Surrogate-model predictions

formula  space group  system  theory  remark  result
monoclinic HfO2  -  one Ta atom in place of a host Hf atom as a nearest neighbour of one Co atom in an interstitial position  estimated HSE06  shallow levels aren't counted  transition level for +1/0 relative to the VBM 4.29 eV
alpha-Al2O3  R-3c  Ag_Al-Be_Al pair  ML-predicted HSE06  shallow levels aren't counted  transition level above valence band (+2/+1) 0.2 eV
4H-SiC  -  complex of titanium on the silicon site and a C_i interstitial  ML-estimated HSE06  -  neutral-state association energy 1.17 eV